A fitted model's guesses for possibly hypothetical materials (not simulated directly).

Ca4Zn2CdTe2O13 (P1) by ML-DFT (r2SCAN) (remark: without LO-TO splitting) => maximum zone-center phonon frequency (no LO-TO splitting) 721 1/cm
CsPtClO6 (P312) by ML-DFT (r2SCAN) (remark: without LO-TO splitting) => maximum zone-center phonon frequency (no LO-TO splitting) 890 1/cm
MnCo3Te4 (Cm) by ML-r2SCAN+U (remark: without LO-TO splitting) => maximum zone-center phonon frequency (no LO-TO splitting) 228 1/cm
Ba2Cu2V2Te2O13 (C2/c) by ML-DFT (r2SCAN) (remark: without LO-TO splitting) => maximum zone-center phonon frequency (no LO-TO splitting) 900 1/cm
Sr2TiSe3F2 (Pnma) by ML-DFT (r2SCAN) (remark: without LO-TO splitting) => maximum zone-center phonon frequency (no LO-TO splitting) 449 1/cm
ZnTiO3 (R3c) by ML-r2SCANh (remark: without LO-TO splitting) => maximum zone-center phonon frequency (no LO-TO splitting) 798 1/cm
BaCrSnC2 (Pmmn) by ML-DFT (r2SCAN) (remark: without LO-TO splitting) => maximum zone-center phonon frequency (no LO-TO splitting) 1110 1/cm
SrAgSb4C2O14 (P2/c) by ML-PBEsol+U (remark: without LO-TO splitting) => maximum zone-center phonon frequency (no LO-TO splitting) 1485 1/cm
Ca3Al2As4 (Pnma) by ML-r2SCAN+rVV10 (remark: without LO-TO splitting) => maximum zone-center phonon frequency (no LO-TO splitting) 376 1/cm
ordered Cd0.5Mg0.5P2 (P4_1) by ML-HSEsol (remark: without LO-TO splitting) => maximum zone-center phonon frequency (no LO-TO splitting) 486 1/cm
ScTiC2 (I41/amd) by ML-DFT (r2SCAN) (remark: without LO-TO splitting) => maximum zone-center phonon frequency (no LO-TO splitting) 778 1/cm
NaHfAgO3 (P-1) by ML-HSEsol (remark: without LO-TO splitting) => maximum zone-center phonon frequency (no LO-TO splitting) 723 1/cm